hexagonal CdS(0001)A/tetragonal ZrO2(100) interface, fit 2 | ML-r2SCAN+rVV10 with HSE06 band edges | valence band offset ΔEv (positive if lower in ZrO2): 1.66 eV
I4/mmm CaO2(001) on P63/mmc Mg3BN3(10-10) | ML-r2SCAN+rVV10 with HSE06 band edges | valence band offset ΔEv (positive if lower in Mg3BN3): -1.83 eV
hexagonal GaN(10-10)/orthorhombic Cs2Se3(110) interface | ML-r2SCAN+rVV10 with HSE06 band edges | valence band offset ΔEv (positive if lower in Cs2Se3): -1.00 eV
tetragonal CuAlSe2(110)/tetragonal Ca4Sb2O(001) interface | ML-r2SCAN+rVV10 with HSE06 band edges | valence band offset ΔEv (positive if lower in Ca4Sb2O): -1.01 eV
tetragonal BaO2(001)/cubic InAs(111)A interface | ML-r2SCAN+rVV10 with HSE06 band edges | valence band offset ΔEv (positive if lower in InAs): -1.67 eV
Pca21 CoAsS(120) on P63/mmc LaSeF(10-10) | ML-r2SCAN+rVV10 with HSE06 band edges | valence band offset ΔEv (positive if lower in LaSeF): 0.03 eV
hexagonal MoSe2(0001)/cubic KBr(110) interface | ML-r2SCAN+rVV10 with HSE06 band edges | valence band offset ΔEv (positive if lower in KBr): 1.43 eV
rhombohedral BaTiO3(11-20)/tetragonal GeO2(110) interface | ML-r2SCAN+rVV10 with HSE06 band edges | valence band offset ΔEv (positive if lower in GeO2): -0.09 eV
cubic KBr(110)/cubic Cu3NbS4(100) interface | ML-r2SCAN+rVV10 with HSE06 band edges | valence band offset ΔEv (positive if lower in Cu3NbS4): -1.39 eV
cubic GaSb(110)/cubic K2PtCl6(110) interface | ML-r2SCAN+rVV10 with HSE06 band edges | valence band offset ΔEv (positive if lower in K2PtCl6): 2.47 eV
cubic FeS2(100)/tetragonal SnO2(100) interface | ML-r2SCAN+rVV10 with HSE06 band edges | valence band offset ΔEv (positive if lower in SnO2): 1.77 eV
I-42d AgAlTe2(101) on F-43m ZnS(110) | ML-r2SCAN+rVV10 with HSE06 band edges | valence band offset ΔEv (positive if lower in ZnS): 1.27 eV
monoclinic SrSiO3(10-1)/tetragonal SnO(001) interface | ML-r2SCAN+rVV10 with HSE06 band edges | valence band offset ΔEv (positive if lower in SnO): -4.29 eV
orthorhombic RuP2(010)/orthorhombic Zn2SnO4(100) [spinel (110)] interface, fit 2 | ML-r2SCAN+rVV10 with HSE06 band edges | valence band offset ΔEv (positive if lower in Zn2SnO4): 1.58 eV
tetragonal AgInS2(101)/monoclinic LaNbO4(010) interface | ML-r2SCAN+rVV10 with HSE06 band edges | valence band offset ΔEv (positive if lower in LaNbO4): 2.48 eV
cubic Mg2Ge(111)/orthorhombic InVO4(010) interface | ML-r2SCAN+rVV10 with HSE06 band edges | valence band offset ΔEv (positive if lower in InVO4): 3.56 eV